# Machine-learning estimates for real and hypothetical materials (not simulated directly)

| Compound | Symmetry | Functional | Remark | Result |
|---|---|---|---|---|
| Si-Al-B-O-N glass (cation ratio Si:Al:B = 89:7:4, N/(N+O) = 0.48) | - | ML-r²SCAN with HSE06's shift | a learned potential made the glass; this method failed a lab check | n(633 nm) 1.757 |
| Sr4CoRh3 | P4/mmm | ML-r2SCAN | - | characteristic Debye temperature Θ 218 K |
| Ga$_3$LiAs$_2$S$_2$ | P-4m2 | ML-r²SCAN+rVV10 and r²SCAN | - | polaron binding energy E$_{pol}$ (electron) 11 meV |
| Mg7ZnNi2GeAu2 | P-3m1 | ML-r2SCAN | - | energy of the lowest plasmon mode 12.3 eV |